a (001)-oriented FeO surface [#129] was studied in ML-PBEsol, where its ionization potential equals 3.67 eV.

monolayer ZrS3 on Mg(0001) was studied in ML-r²SCAN+rVV10 with HSE06 band edges (remark: this method failed a lab check), where its electron barrier equals 0.01 eV.